However they are worded, all statements below give machine-learned estimates of the named method's results, not calculations or measurements. Some random noise has been added.

Q: What is the surrogate HSE06 incremental binding energy (separate cluster and interstitial minus the combined complex, all neutral) for an extra N atom between lattice sites bound to a vacant site bordered by four As in substitutional positions in silicon? A: 0.2 eV.
According to surrogate HSE06, the pair stabilization energy (energy saved by combining two neutral defects into a neutral complex) for In occupying one Ge site and substitutional O on the Ge site in adjacent positions in the SiGe, ordered as zinc blende (the real alloy is random) lattice equals 0.96 eV.
The surrogate HSE06 result for the pair binding energy (energy of the isolated neutral defects minus that of the neutral pair) of the 1NN complex of an extra S atom between lattice sites with the F-on-Si substitution in SiGe is 2.7 eV.
When interstitial S added to a single S3V defect in germanium is treated with surrogate HSE06, the interstitial trapping energy (energy before capture minus energy after, neutral charge states throughout) is 1.73 eV.
Result for the vacancy-dopant cluster S3NV in silicon, surrogate HSE06 level, total binding energy (energy released on assembling the neutral cluster from isolated neutral defects): about 11.03 eV.
If you need the cumulative binding energy for the SnMgV cluster in germanium (remark: all defects neutral), surrogate HSE06 gives 2.29 eV.
For the interstitial detachment energy (cost of moving the added interstitial far from the cluster, all species neutral) of the defect in silicon made by adding one S atom in an interstitial position to a single Se2V defect, surrogate HSE06 yields about 4.2 eV.
For the complex formed when an interstitial Na atom joins a vacancy decorated with one Sn on adjacent substitutional sites in silicon, the surrogate HSE06 interstitial trapping energy (energy before capture minus energy after, neutral charge states throughout) is 1.6 eV.
Surrogate HSE06 pair dissociation energy (energy needed to split the neutral pair into isolated neutral defects) for an extra vanadium atom between lattice sites with Ni at an interstitial site as its nearest neighbour in Si: 1.33 eV.
The surrogate HSE06 complex binding energy (sum of the two neutral formation energies minus that of the neutral pair) for the N-on-Si substitution and Cr on the Si sublattice on neighbouring sites in SiGe, ordered as zinc blende (the real alloy is random) is 1.40 eV.
